These calculated values have been blurred a little, so none is exact.

For reference, the approximate DFT-HSE06 metastable transition level below conduction band (+6/+5) for the V_O–N_O center in A-type La2O3 (remark: N_O–v_O(+6) has rearranged away from the named sites; N_O–v_O(+6) may not be converged; a level of N_O–v_O may be missing) is about 3.6 eV.
Property: metastable transition level below conduction band (-1/-2); system: the N_As–B_Ga center in zinc-blende GaAs (F-43m) (remark: B_Ga–N_As(-2) has rearranged away from the named sites); approximate DFT-HSE06 value: 0.96 eV.
Approximate DFT-HSE06 puts the metastable transition level below conduction band (+3/+2) for the V_O–V_O center in monoclinic InGaZnO4 (P2/m, chemically ordered alloy) at 1.59 eV.
Result for the V_As–In_Ga center in zinc-blende GaAs, approximate DFT-HSE06 level, metastable transition level below conduction band (0/-1): 0.1 eV.
If approximate DFT-HSE06 is used for the V_O–V_O center in rutile SnO2 (P4_2/mnm) (remark: v_O–v_O(+4) may not be converged), the resulting metastable transition level below conduction band (+4/+3) is about 1.12 eV.
